Estimated by a model fitted to DFT

{"compound": "P63/mmc Ru(0001) on P4/mmm K2PtCl4(201)", "method": "ML-predicted r2SCAN+rVV10", "remark": "this method failed a lab check: work of separation", "work of separation [J/m²]": 0.55}
{"compound": "film of lutetium(10-10) (P6_3/mmc) on ditantalum nitride (0001) (P-31m)", "method": "ML-predicted r2SCAN+rVV10", "work of separation [J/m²]": 4.35}
{"compound": "P63/mmc Sm(0001) on P63mc ZnO(10-10)", "method": "ML-predicted r2SCAN+rVV10", "remark": "this method failed a lab check: work of separation", "work of separation [J/m²]": 2.58}
{"compound": "film of barium fluoride (110) (Fm-3m) on silver indium selenide (110) (I-42d)", "method": "ML-predicted r2SCAN+rVV10", "work of separation [J/m²]": 0.59}
{"compound": "I41md NbP(001) on Pnma PdSi(101)", "method": "ML-predicted r2SCAN+rVV10", "work of separation [J/m²]": 3.68}
{"compound": "I41md NbAs(103) on Fm-3m Pd(110)", "method": "ML-predicted r2SCAN+rVV10", "work of separation [J/m²]": 3.11}
{"compound": "film of ruthenium dioxide (110) (P4_2/mnm) on FeNi3(100) (Pm-3m)", "method": "ML-predicted r2SCAN+rVV10", "work of separation [J/m²]": 3.08}
{"compound": "film of titanium diselenide (0001) (P-3m1) on Cu3Au(111) (Pm-3m)", "method": "ML-predicted r2SCAN+rVV10", "work of separation [J/m²]": 1.09}
{"compound": "lanthanum(001) coating on X1 oxyorthosilicate-structured lanthanum oxyorthosilicate (−101)", "method": "ML-predicted r2SCAN+rVV10", "remark": "this method failed a lab check: a work of adhesion's change between two substrates", "work of separation [J/m²]": 1.08}
{"compound": "film of BaAg2(011) (Imma) on scandium trialuminide (111) (Pm-3m)", "method": "ML-predicted r2SCAN+rVV10", "work of separation [J/m²]": 1.47}
{"compound": "beryllium(0001) coating on zircon-structured zirconium silicate (101)", "method": "ML-predicted r2SCAN+rVV10", "remark": "this method failed a lab check: a work of adhesion's change between two substrates", "work of separation [J/m²]": 1.19}
{"compound": "film of nickel ditelluride (0001) (P-3m1) on AgScO2(0001) (R-3m)", "method": "ML-predicted r2SCAN+rVV10", "remark": "this method failed a lab check: work of separation", "work of separation [J/m²]": 1.19}